Estimates, from a fitted model

Columns: ML-estimated enthalpy of formation [eV per atom]; ML-estimated total thermal conductivity [W/(m K)]; ML-estimated melting temperature [K]; ML-estimated bulk modulus [GPa]; ML-estimated linear thermal expansion coefficient [10⁻⁶ K⁻¹]
PbFeF₇: -2.18 2.14 712 24 20
K2TiBr6: -1.70 0.61 815 15 36
Li₂Rb₂GeF₈: -3.03 1.01 848 34 28
Cs2Mn3S4O12 (P21/c): -1.82 1.60 975 33 19
NaH₂F₃: -2.17 3.02 375 21 31
PCd2: -0.14 2.37 921 63 18
Ca₃P: -0.80 16.6 1314 31 22
Co7Ir (I4/mmm): 0.00 80 1693 200 12
TiAlCaO₄F: -3.49 3.68 1744 120 10
SnHfO₄: -2.93 12.9 2413 210 3.6
In₄Cd₂SeS₇: -0.78 2.36 1348 68 9
ordered Si₀.₅Sn₀.₅F₃: -2.97 1.42 587 29 21
Li₂CsB₃N₄: -1.05 4.16 1341 52 17
PbH6SO7: -1.19 0.89 653 35 22
TbSbS₄: -1.08 1.44 1244 50 12
Na2LaBr5: -2.08 0.72 827 21 30
Ti₂Tb₂S₃O₁₆: -2.57 2.41 1262 72 7.4
Nd₂Ag₄O₅: -1.77 1.29 1466 100 11
Bi₂Dy: -0.68 14.4 1338 59 15
Ta₄Br₁₁N₃: -1.09 1.23 702 18 23
Ce0.2Yb0.8Si3: -0.44 15.1 1472 90 12
OsPb (P2₁3): 0.40 8.4 1480 130 10
Zn₂Se₃O₈: -1.21 1.61 805 40 17
Ge₂O₃: -1.78 8.6 996 37 15
Cs2LiLuF6: -3.63 1.16 1083 36 32
Ir₂Sn₃: -0.35 9.8 1524 140 10
Ag2Te2Tl: -0.16 4.89 796 33 25
strontium fluorotitanate (SrTiF₆): -3.83 2.02 979 46 11
In₂Y: -0.56 16.1 1468 63 17
AsCl5: -0.59 1.33 248 7.6 32
NaAsW₂O₈ (P2₁/m): -2.03 1.77 1060 56 16
ZnCu₉TeMo₆O₃₁: -1.47 2.40 1282 79 8